{"formula": "BaRhBi2", "sg": "I4/mmm", "xc": "ML-r²SCAN+rVV10", "ħω_p (intraband, unscreened) [eV]": 4.22}